Working with Ni3Ga5 (Cmcm)? Remember its ML-estimated polycrystalline Poisson's ratio is 0.36.